# Learned estimates of DFT results for materials that may not exist (not first-principles results)

| formula | symmetry | method | estimated slope of E<sub>g</sub> versus the natural logarithm of volume [eV] |
|---|---|---|---|
| ClSn2F11 | P21/c | ML-r2SCAN | -0.31 |
| RbTeF<sub>6</sub> | I4<sub>1</sub>22 | ML-r2SCAN | 0.61 |